According to ML-r²SCAN+rVV10, orthorhombic Li7Mg5Bi6IrRh [Fddd, #70] has an estimated energy band gap of 0.00 eV.
According to an ML model of the study of a defect (r²SCAN, against HSE06's band edges, with one trapped carrier's self-interaction removed), the Na interstitial in beta-BiNbO4 (remark: further charges may be stable) has a ΔE_f of the defect at midgap under optimal growth conditions for its formation of 1.27 eV.
According to ML-r2SCAN meta-GGA, amorphous (Ta2O5)0.6(SiO2)0.333(Al2O3)0.067 (remark: a learned potential made the glass) has an energy of formation of -2.93 eV per atom.
At the ML-r2SCAN meta-GGA level, rhombohedral Nb4CoBe3 [R-3m, #166] shows an estimated energy band gap of 0.00 eV.
According to ML-r2SCAN meta-GGA, hexagonal NbV2Si6 [P6/mmm, #191] has a formation energy of -0.39 eV per atom.
At the ML-r²SCAN with HSE06 band edges level, a Ti3Au contact to InGaP2 (110) (remark: this method failed a lab check) shows an n-type Schottky barrier of 0.80 eV.
At the ML-r2SCAN meta-GGA level, the Mn_Fe + Fe_Mn antisite pair in tetragonal MnFeAl4 [P4/mmm, #123] (charge: 0) shows an E_f (close antisite pair) of 0.15 eV.
According to ML-r²SCAN+rVV10, Pm-3m YZn(110) on Pnma SrCaSn(001) (remark: this method failed a lab check) has a work of separation of 1.32 J m⁻².
According to ML-r2SCAN meta-GGA, a (201) slab of tetragonal Sc4TiGa5 [P4/mmm, #123] has a work function φ of 3.80 eV.
According to ML-r2SCAN meta-GGA, an Au3Zr/SiO2 stack (remark: a learned potential made the glass) has a work per unit area to separate the interface without relaxation of 0.48 J m⁻².
According to ML-r²SCAN+rVV10, P6/mmm YB2(11-20) on F-43m ZnSe(110) (remark: this method failed a lab check) has a work of separation of 1.54 J m⁻².
According to ML-r2SCAN meta-GGA, a Eu contact to diamond (111) has an interface energy of 2.70 J m⁻².